Cs3MoTe3 (C2/m) / ML-r2SCAN+rVV10 / estimated Eg^dir 0.97 eV